Predictions of a model fitted to DFT for materials that may not exist (not calculations)

Rb15MgRh8F48 (space group P312) by ML-hybrid DFT (HSE06) → predicted VBM–CBM gap 1.45 eV
MgCo2Zn (space group Cmmm) by ML-DFT (r2SCAN) → predicted VBM–CBM gap 0.00 eV
RbK2YV2O8 (space group P-3m1) by ML-DFT (r2SCAN) → shear modulus G 28.8 GPa
La2Zn2Al (space group Cmmm) by ML-DFT (r2SCAN) → shear modulus G 25.1 GPa
Ca2VWO6 (space group C2/m) by ML-hybrid DFT (HSE06) → electronic dielectric constant 7.42
PtSeBr2 (space group P-1) by ML-r2SCAN+rVV10 → CBM effective mass 0.62 mₑ
a-Sc0.8Ta0.2O1.7–4H-SiC interface by ML-r2SCAN with hybrid band edges (remark: a learned potential made the glass; this method failed a lab check) → conduction band discontinuity ΔE_c (positive if higher in the insulator) 0.50 eV
bismuth telluride (0001) grown on AlGaN2(010) [wurtzite (10-10)] by ML-r2SCAN+rVV10 with HSE06 band edges → valence band discontinuity ΔE_v (positive if higher in the film) 1.06 eV
Hf7ZrSnMo7O38 (space group P-1) by ML-r2SCAN and r2SCAN+rVV10 → low-frequency dielectric constant 15.5
yttrium zirconate (space group Fd-3m), substitutional Nb impurity at the Zr site by ML-hybrid DFT (HSE06) (remark: further charges may be stable) → (+/0) CTL above the VBM 3.74 eV
PtTe2 on BeTe(001) by ML-r2SCAN with HSE06 band edges (remark: this method failed a lab check) → Schottky barrier Φ_n 2.13 eV
MoFe6Ga (space group P-6m2) by ML-DFT (r2SCAN) → ω_p 2.80 eV
Fm-3m SrS(100) on I-42m Cu2CdGeTe4(001) by ML-r2SCAN+rVV10 with HSE06 band edges → valence band discontinuity ΔE_v (positive if higher in the film) -1.44 eV
NaAlSiSe4 (space group I-4) by ML-r2SCAN and r2SCAN+rVV10 → electronic dielectric constant 4.74
Zr14.1Hf14.1Si4Al1.3O66.4 glass by ML-r2SCAN with HSE06's shift (remark: a learned potential made the glass; this method failed a lab check) → predicted optical band gap E_g from the Tauc plot 5.32 eV
SbAsSe3 (space group Pnma), interstitial H atom by an ML model of the study of a defect (r2SCAN+rVV10, against HSE06's band edges) (remark: further charges may be stable) → ΔH_f of the defect at E_F = E_VBM + E_g/2 in its most favorable growth limit 1.11 eV
Ti21.3La8W4O66.7 glass by ML-DFT (r2SCAN) (remark: a learned potential made the glass) → static relative permittivity ε_r 26.2
Cu16Al14SiP (space group Cmmm) by ML-DFT (r2SCAN) → shear modulus G 55 GPa
aluminum phosphide/SiGe (96.875% Ge) heterostructure on Zn0.8125Cd0.1875S(110) by ML-HSE06 + spin-orbit coupling (remark: this method failed a lab check) → valence band discontinuity ΔE_v (positive if higher in the first layer) -1.94 eV
NaBeP (space group P63/mmc) by ML-DFT (r2SCAN) → predicted VBM–CBM gap 1.76 eV
BaCu2Se2 (space group Fddd) by ML-r2SCAN+rVV10 → bulk modulus K 60 GPa
YPt4 (space group Imma) by ML-DFT (r2SCAN) → formation energy from the elements -0.84 eV atom⁻¹
P6422 TaSi2(0001) on Fm-3m LuN(100), fit 2 by ML-r2SCAN+rVV10 (remark: this method failed a lab check) → ideal work of separation (W_sep) 1.98 J m-2
Ti3PtO7 (space group P21/m) by ML-hybrid DFT (HSE06) → electronic dielectric constant 6.17